{"compound": "Ga₁₂ScY₃", "space_group": "P4/mmm, tetragonal", "method": "ML-r²SCAN", "bulk modulus [GPa]": 74}
{"compound": "YRhAs", "space_group": "P63/mmc", "method": "ML-r²SCAN", "bulk modulus [GPa]": 125}